Throughout this document, values are a machine-learned model's estimates of what the named functional would produce, not calculations or measurements. Some random noise has been added.

We report the ML-HSE06 pair binding energy (neutral charge states, negative if unbound) for O substituting for As directly beside Li at an interstitial site in AlAs as about 0.9 eV.
For a system consisting of the first-neighbour pair formed by one B atom in place of a host Zn atom and an empty Se lattice site in ZnSe, the ML-HSE06 neutral complex binding energy is 1.16 eV.
Checked the ML-HSE06 complex binding energy (sum of the two neutral formation energies minus that of the neutral pair) for one N atom in place of a host O atom with a single N atom replacing O as its nearest neighbour in Sc2O3 (Ia-3) and got 0.0 eV.
Density functional theory with ML-HSE06 puts the binding energy (energy released when two neutral defects form a neutral pair) for Fe occupying one Mo site and the Pd-on-Mo substitution on neighbouring sites in bulk 2H-MoS2 at 1.1 eV.
The pair binding strength (energy by which the neutral pair lies below its separate neutral constituents) for the Pd_Mo substitutional defect and an adsorbed Mn atom on neighbouring sites in monolayer MoSe2, according to ML-HSE06, is about 2.9 eV.
The entry for the 1NN complex of substitutional La on the C site with substitutional Au on the C site in C (remark: all defects neutral) records the ML-HSE06 defect-defect binding energy as 0.90 eV.
[ML-HSE06] The neutral-pair binding energy for Se substituting for S and O on the S sublattice in adjacent positions in the WS2 (P63/mmc) lattice is 0.1 eV.
What does ML-HSE06 give for the defect-pair binding energy of rutile TiO2 containing the Bi_O substitutional defect and the Mg_Ti substitutional defect as nearest neighbours (remark: all defects neutral)? about 4.0 eV.
The defect-pair binding energy (all species neutral, positive for attraction) obtained with ML-HSE06 for Fe on the C sublattice adjacent to Ti at a site normally held by C in diamond is 1.64 eV.
ML-HSE06 puts the neutral-state binding energy for the 1NN complex of the Sb_Ti substitutional defect with an interstitial H atom in anatase TiO2 at about 1.0 eV.
Evaluating the pair binding energy (neutral charge states, negative if unbound) for the defect formed when a vacant Si site captures the O interstitial in α-quartz SiO2 with ML-HSE06 gives 4.13 eV.
For the defect-pair binding energy of substitutional Re on the Ga site paired with a single Ga vacancy at nearest-neighbour distance in GaN (remark: all defects neutral), ML-HSE06 yields about 2.0 eV.
